Surrogate-model predictions for possibly hypothetical materials.

Zn5In2S8 (P2); ML-r²SCAN shifted to the HSE06 gap; direct absorption onset at α = 1 μm⁻¹: 2.77 eV
In3SbSe6 (P21/m); ML-r²SCAN+rVV10 shifted to the HSE06 gap; direct absorption onset at α = 1 μm⁻¹: 1.58 eV
Sr3TeS2 (Immm); ML-r²SCAN+rVV10 shifted to the HSE06 gap; direct absorption onset at α = 1 μm⁻¹: 3.22 eV
MnAs4O12 (P212121); ML-r²SCAN+U shifted to the HSE06 gap; direct absorption onset at α = 1 μm⁻¹: 3.51 eV
Mg2AgTe3H2I3 (P31c); ML-r²SCAN+rVV10 shifted to the HSE06 gap; direct absorption onset at α = 1 μm⁻¹: 2.10 eV
Cs6I5Br (C2/m); ML-r²SCAN shifted to the HSE06 gap + spin-orbit coupling; direct absorption onset at α = 1 μm⁻¹: 4.76 eV
MoB2S4 (R-3m); ML-r²SCAN shifted to the HSE06 gap + spin-orbit coupling; direct absorption onset at α = 1 μm⁻¹: 2.10 eV
Cs3CoF6 (P-1); ML-r²SCAN+U shifted to the HSE06 gap; direct absorption onset at α = 1 μm⁻¹: 4.30 eV
K3LiSiO4 (P21/c); ML-r²SCAN shifted to the HSE06 gap; direct absorption onset at α = 1 μm⁻¹: 6.36 eV
Rb2KTbCl6 (Fm-3m); ML-r²SCAN+rVV10 shifted to the HSE06 gap; direct absorption onset at α = 1 μm⁻¹: 6.62 eV
AlGeTe (P3m1); ML-r²SCAN+rVV10 shifted to the HSE06 gap; direct absorption onset at α = 1 μm⁻¹: 1.67 eV
K2SiTe3O12 (Ima2); ML-r²SCAN shifted to the HSE06 gap; direct absorption onset at α = 1 μm⁻¹: 3.75 eV
RbTlBr2 (P4/mmm); ML-r²SCAN+rVV10 shifted to the HSE06 gap; direct absorption onset at α = 1 μm⁻¹: 3.38 eV
BaI2 (barium iodide) (P-3m1); ML-r²SCAN shifted to the HSE06 gap + spin-orbit coupling; direct absorption onset at α = 1 μm⁻¹: 4.47 eV
Bi2SnSe4 (R-3m); ML-r²SCAN+rVV10 shifted to the HSE06 gap; direct absorption onset at α = 1 μm⁻¹: 1.01 eV
LiTl2MnCl6 (I4/m); ML-r²SCAN+U+rVV10 shifted to the HSE06 gap; direct absorption onset at α = 1 μm⁻¹: 1.79 eV